According to ML-r²SCAN, NiPdSn$_2$Ti$_2$ in #6 has a bandgap calculated with spin–orbit coupling (SOC) of 0.29 eV.

At the ML-PBE0 level, AcScO3 in Ibca shows a bandgap calculated with spin–orbit coupling (SOC) of 5.94 eV.

At the ML-HSE level, Li11PaSn2O12 in P-62m shows a bandgap calculated with spin–orbit coupling (SOC) of 4.86 eV.

At the ML-HSE level, AuS in C2/c shows a bandgap calculated with spin–orbit coupling (SOC) of 0.92 eV.

At the ML-r²SCAN level, cubic TbAlCu₂Ni₂BiPt in Fm-3m (remark: 4f levels left out) shows a bandgap calculated with spin–orbit coupling (SOC) of 0.00 eV.

At the ML-r²SCAN+rVV10 level, Bi$_3$CaRh in #38 shows a bandgap calculated with spin–orbit coupling (SOC) of 0.00 eV.

According to ML-r²SCAN+U, Cl$_6$PbPuRb in #163 has a bandgap calculated with spin–orbit coupling (SOC) of 1.79 eV.

According to ML-HSEsol, AsCs$_{10}$F$_4$ScSe$_8$ in #44 has a bandgap calculated with spin–orbit coupling (SOC) of 2.21 eV.

According to ML-HSE, B$_8$H$_6$N$_4$O$_8$ in #167 has a bandgap calculated with spin–orbit coupling (SOC) of 6.44 eV.

At the ML-HSE level, FrGdMo$_2$O$_8$ in #13 shows a bandgap calculated with spin–orbit coupling (SOC) of 4.92 eV.

At the ML-HSE level, Ag$_2$Al$_3$F$_{12}$Li in #166 shows a bandgap calculated with spin–orbit coupling (SOC) of 5.10 eV.

According to ML-r²SCAN, BaY4Ni14Sn2IrPt in Pmmm has a bandgap calculated with spin–orbit coupling (SOC) of 0.00 eV.